Machine-learning estimates, not calculations

low quartz (SiO$_2$), Y$_{Si}$-Ga$_{O}$ complex by estimated HSE06 => binding energy E$_b$ for Ga$_{O}^{••}$ + Y$_{Si}^{×}$ -> (Ga$_{O}$–Y$_{Si}$)$^{••}$ (positive means attraction) 5.21 eV
Si [#227], Vac$_{Si}$-mediated N$_{Si}$ diffusion, diamond-cubic, -2 charge state by ML-r2SCAN => migration barrier 2.39 eV
GaSb [#216], vanadium hopping between interstitial positions, zinc-blende, +2 charge state by ML-estimated r2SCAN => migration barrier 1.2 eV
BN [#216], La$_{B}$-Be$_{B}$ complex by ML-estimated HSE06 => binding energy E$_b$ for Be$_{B}$′ + La$_{B}^{••}$ -> (Be$_{B}$–La$_{B}$)$^{•}$ (positive means attraction) 1.69 eV
Cu$_2$O [#224], gallium hopping between interstitial positions, cuprite, +3 charge state by estimated r2SCAN => migration barrier 0.49 eV
HfO2 [Pca21], Lu on Hf's site next to Te on O's site by ML-HSE06 => binding energy E$_b$ for Lu$_{Hf}^{•}$ + Te$_{O}^{••••••}$ -> (Lu$_{Hf}$–Te$_{O}$)$^{•••••••}$ (positive means attraction) 1.72 eV
2H-WSe2 [P63/mmc], Hf on W's site next to interstitial O by ML-predicted HSE06 => binding energy E$_b$ for Hf$_{W}$′′ + O$_{i}^{×}$ -> (Hf$_{W}$–O$_{i}$)′′ (positive means attraction) 0.35 eV
Ge [#227], Vac$_{Ge}$-mediated Sn$_{Ge}$ diffusion, diamond-cubic, neutral by ML-r2SCAN => migration barrier 1.07 eV